Task: estimate the ML-r2SCAN meta-GGA result for silver containing dissolved bismuth at 900 kelvin.
Answer: free energy of segregation to grain boundaries -0.3 eV

Q: What does ML-r2SCAN meta-GGA give for titanium containing dissolved molybdenum at 900 kelvin?
A: The free energy of segregation to grain boundaries is -0.4 eV.